Values estimated by a neural network for real and hypothetical materials (not simulated directly):

With ML-r2SCAN+rVV10, we obtain for NiSi(001)/BaAl2O4(0001), fit 2 (remark: this method failed a lab check) a work of separation per unit area of 1.97 J/m2. With ML-GW (G0W0@r2SCAN), we obtain for strontium gallium uranium oxide (Sr2GaUO6) (Pmma, No. 51) an estimated E_gap of 3.57 eV. Calculations on CuZn(110) on MgWO4(010) (wolframite structure) with ML-r2SCAN+rVV10 with HSE06 band edges yield an Ec − EF at the interface of 0.96 eV. Calculations on a (110)-oriented surface of barium calcium yttrium oxide (BaCaY4O8) (Imm2, No. 44) (from the bulk band edges) with ML-HSE06 yield an ionization energy of 5.27 eV. With an ML model of a dielectric-dependent hybrid with spin–orbit coupling, we obtain for the YLuO3–Sr0.5Pb0.5Zr0.5Ti0.5O3 heterointerface, (001) orientation, at the in-plane lattice constant of KTaO3 (remark: this method failed a lab check) a conduction band lineup (Sr0.5Pb0.5Zr0.5Ti0.5O3 measured from YLuO3) of -2.55 eV. With ML-r2SCAN, we obtain for amorphous Si59B27N14 oxide (remark: a learned potential made the glass) a static relative permittivity εr of 3.96. With ML-r2SCAN+rVV10, we obtain for monolayer GaSe in contact with Ru(10-10) an unrelaxed work of adhesion of 1.25 J/m2. With ML-r2SCAN, we obtain for HfGe2O6 (Pnnm, No. 58) a high-frequency dielectric constant of 4.27.